Estimated by a model fitted to DFT

Compound & Theory & Remark & Work of separation [J/m²] \\
\hline
Im$\bar{3}$m Cs(110) grown on I4/mmm WSi$_2$(110) & ML-estimated r²SCAN+rVV10 & - & 1.09 \\
Pm$\bar{3}$m TbZn(110) grown on F$\bar{4}$3m CdS(110) & ML-estimated r²SCAN+rVV10 & this method failed a lab check: work of separation & 1.84 \\